Surrogate-model predictions

o-hafnium dioxide in Pca21, No. 29, interstitial vanadium atom next to Ba substituting for Hf
functional: ML-estimated HSE
remark: shallow levels aren't counted
(0/+) charge transition level above the VBM: 3.03 eV

wurtzite BeO, Lu_Be-Sc_Be complex
functional: ML-estimated HSE06
remark: shallow levels aren't counted
ε(0/-1) − E_V: 8.25 eV

SiC in P63mc, Nb migration by the vacancy mechanism, 4H, on Si's site, paired with a vacancy of Si, charge -1
functional: estimated r2SCAN
migration barrier: 4.44 eV

rhombohedral YOF, Ta interstitial in charge state +2
functional: ML-r2SCAN
energy barrier for diffusion (excluding formation): 1.7 eV

bulk hexagonal BN, Ta replacing a B atom next to an extra, interstitial Na atom
functional: ML-estimated HSE06
remark: shallow levels aren't counted
ε(+2/+1) referenced to the valence band edge: 2.03 eV

monoclinic ZrO2 in P21/c, empty Zr lattice site directly beside the Fe interstitial
functional: ML-estimated HSE06
binding energy associated with v_Zr(-2) + Fe_i(+1) → v_Zr–Fe_i(-1): 4.6 eV

In0.5Ga0.5As, with In and Ga in alternate (001) planes (the real alloy is mostly random), nearest-neighbor pair of a beryllium interstitial and oxygen at an arsenic site
functional: ML-HSE06
binding energy (positive if they attract) (O_As(+1) + Be_i(+2) → O_As–Be_i(+3)): -0.51 eV

β-Ga2O3, 1NN complex of an interstitial Mn atom with the H interstitial
functional: estimated HSE06
binding energy at E_F = the conduction band's bottom: 0.23 eV

orthorhombic Si2N2O, Fe_Si-H_i complex
functional: surrogate HSE06
binding energy of the -3 complex: -0.83 eV

InGaZnO4 in P2/m, nearest-neighbour pair of the Ag-on-In substitution and the As-on-Ga substitution, an ordered alloy
functional: surrogate HSE06
binding energy of the 0 complex: 1.35 eV

NiSi2 in Fm-3m, Ru migration by the vacancy mechanism, fluorite-type, on Si's site, paired with a vacancy of Si
functional: estimated r2SCAN
long-range migration barrier: 2.17 eV

YF3, +2 state of the Fe interstitial, orthorhombic
functional: ML-predicted HSE06
migration barrier: 1.51 eV

beta-Si3N4 in P63/m, P on the Si site beside Ge replacing a Si atom
functional: surrogate HSE06
binding energy (positive if they attract) (between neutral defects): 0.17 eV

θ-Al2O3, -1 state of vacancy-mediated As_O (V_O partner)
functional: ML-r2SCAN
migration barrier: 4.2 eV

ZrSiO4 in I41/amd, nearest-neighbour configuration of the Ta-on-Si substitution and an empty Si lattice site
functional: ML-predicted HSE06
binding energy, neutral complex from neutral partners: 4.2 eV

rutile GeO2, P_O-Ni_i pair
functional: surrogate HSE06
complex binding energy, P_O(0) + Ni_i(+2) → P_O–Ni_i(+2): 0.78 eV